Ta2AlC (0001) on a gallium arsenide (111)B substrate was studied in ML-r²SCAN+rVV10 with HSE06 band edges (remark: this method failed a lab check), where its Schottky barrier height for electrons equals 0.78 eV.
Within ML-r2SCAN meta-GGA, Al4FeNi5Sn5Rh in I4/mmm is found to have a modulus of elasticity in shear of 59 GPa.
Within ML-r2SCAN meta-GGA, PtRuIn4La2 in I4/m is found to have a modulus of elasticity in shear of 29.6 GPa.
Within ML-r²SCAN+rVV10, RuTi3Sb5 in P-42_1m is found to have an estimated electronic band gap of 0.00 eV.
SrMg5P4 in P-3m1 was studied in ML-r2SCAN meta-GGA, where its clamped-ion permittivity ε_∞ computed with the r2SCAN functional equals 7.36.
Within ML-r2SCAN meta-GGA, AlMgY3S7 in P6_3 (at 300 K) is found to have a monoisotopic lattice thermal conductivity of 2.06 W m-1 K-1.
Sn3Cs2Br8 in C2/m was studied in ML-HSE06 hybrid DFT, where its estimated electronic band gap equals 3.23 eV.
NiMnYC2 in I-4m2 was studied in ML-r2SCAN meta-GGA, where its enthalpy of formation equals -0.21 eV per atom.